Approximate values from a learned model for known or invented materials:

With ML-r²SCAN+rVV10, we obtain for LiNa2AsS4 (P21) a hole mass of 1.79 m_e.